According to ML-HSE06, F on O's site in Gd3SbO3 (space group C2/m) (remark: further charges may be stable) has a (0/+1) defect level above the top of the valence band of 0.5 eV.
At the ML-r2SCAN with HSE06 band edges level, a Zr-for-Sc substitution (ZrSc) in Sc<sub>2</sub>Si<sub>2</sub>O<sub>7</sub> (space group C2/m, #12) (remark: further charges may be stable) shows a (0/+1) defect level above the top of the valence band of 5.4 eV.
At the ML-r2SCAN with HSE06 band edges level, a C-for-O substitution (CO) in NaBaP<sub>3</sub>O<sub>9</sub> (space group P2<sub>1</sub>2<sub>1</sub>2<sub>1</sub>, #19) (remark: further charges may be stable) shows a (0/+1) defect level above the top of the valence band of 3.0 eV.
At the ML-r2SCAN with HSE06 band edges level, a Sb-for-Sn substitution (SbSn) in Cu<sub>2</sub>ZnSnSeS<sub>3</sub> (space group P1, #1) (remark: further charges may be stable) shows a (0/+1) defect level above the top of the valence band of 0.6 eV.
According to ML-HSE06, Se on Cd's site in Cd3BeSe4 (space group P-43m) (remark: further charges may be stable) has a (0/+1) defect level above the top of the valence band of 0.5 eV.
At the ML-HSE06 level, Mg on Cu's site in Cu2InGaTe2Se2 (space group C2) (remark: further charges may be stable) shows a (0/+1) defect level above the top of the valence band of 1.0 eV.
According to ML-DD-RSH-CAM, a Cl-for-S substitution (ClS) in SnS (space group Pnma, #62) (remark: further charges may be stable) has a (0/+1) defect level above the top of the valence band of 1.2 eV.
According to ML-HSE06, interstitial Cu in IrF3 (space group R-3c) (remark: further charges may be stable) has a (0/+1) defect level above the top of the valence band of 2.2 eV.
According to ML-r2SCAN+rVV10 with HSE06 band edges, Br vacancy in MgTlH2Br2 (space group P21/m) (remark: further charges may be stable) has a (0/+1) defect level above the top of the valence band of 2.9 eV.
According to ML-HSE06, a Ti-for-Si substitution (TiSi) in WSiP<sub>3</sub> (space group P-3m1, #164) (remark: further charges may be stable) has a (0/+1) defect level above the top of the valence band of 0.0 eV.
According to ML-r2SCAN with HSE06 band edges, a Br-for-O substitution (BrO) in ordered Ba<sub>0.25</sub>Sr<sub>0.75</sub>O (space group Cmmm, #65) (remark: further charges may be stable) has a (0/+1) defect level above the top of the valence band of 4.2 eV.
According to ML-HSE06, a Li-for-Zn substitution (LiZn) in ZnCd<sub>2</sub>S<sub>3</sub> (space group Imm2, #44) (remark: further charges may be stable) has a (0/+1) defect level above the top of the valence band of 0.1 eV.
At the ML-DD-RSH-CAM level, Fe on Zn's site in Sr2ZnO3 (space group Pnma) (remark: further charges may be stable) shows a (0/+1) defect level above the top of the valence band of 4.3 eV.
At the ML-r2SCAN with HSE06 band edges level, a vacancy on the O sublattice (VO) in Tm<sub>3</sub>AlO<sub>6</sub> (space group Cmc2<sub>1</sub>, #36) (remark: further charges may be stable; 4f levels left out) shows a (0/+1) defect level above the top of the valence band of 4.3 eV.
According to ML-r2SCAN+rVV10 with HSE06 band edges, a Ga-for-Mg substitution (GaMg) in Mg<sub>2</sub>Cd<sub>3</sub>TeS<sub>4</sub> (space group I-4m2, #119) (remark: further charges may be stable) has a (0/+1) defect level above the top of the valence band of 1.7 eV.
At the ML-HSE06 level, V on Al's site in Ba2CaAl2P4 (space group C2/m) (remark: further charges may be stable) shows a (0/+1) defect level above the top of the valence band of 0.1 eV.
According to ML-r2SCAN with HSE06 band edges, a vacancy on the In sublattice (VIn) in Na<sub>3</sub>InO<sub>3</sub> (space group P2<sub>1</sub>/c, #14) (remark: further charges may be stable) has a (0/+1) defect level above the top of the valence band of 1.3 eV.
According to ML-r2SCAN with HSE06 band edges, a Pm-for-Mg substitution (PmMg) in cubic Mg<sub>3</sub>N<sub>2</sub> (remark: further charges may be stable; 4f levels left out) has a (0/+1) defect level above the top of the valence band of 2.7 eV.
At the ML-r2SCAN with HSE06 band edges level, Au on V's site in Sr2VN3 (space group Cmce) (remark: further charges may be stable) shows a (0/+1) defect level above the top of the valence band of 1.2 eV.
According to ML-r2SCAN with HSE06 band edges, an Y-on-La antisite (YLa) in La<sub>3</sub>YO<sub>6</sub> (space group Ia-3, #206) (remark: further charges may be stable) has a (0/+1) defect level above the top of the valence band of 0.5 eV.
According to ML-r2SCAN with HSE06 band edges, an O interstitial (O<sub>i</sub>) in Ba<sub>3</sub>PbSn<sub>2</sub>O<sub>9</sub> (space group P-3m1, #164) (remark: further charges may be stable) has a (0/+1) defect level above the top of the valence band of 0.8 eV.
At the ML-r2SCAN with HSE06 band edges level, a vanadium-for-U substitution in Li<sub>7</sub>UO<sub>6</sub> (space group R3, #146) (remark: further charges may be stable) shows a (0/+1) defect level above the top of the valence band of 1.5 eV.
According to ML-HSE06, Cl on O's site in C10H6N2O4 (space group P-1) (remark: further charges may be stable) has a (0/+1) defect level above the top of the valence band of 0.5 eV.
At the ML-HSE06 level, a La-for-Pb substitution (LaPb) in Pb<sub>7</sub>GaZr<sub>8</sub>O<sub>24</sub> (space group P1, #1) (remark: further charges may be stable) shows a (0/+1) defect level above the top of the valence band of 2.3 eV.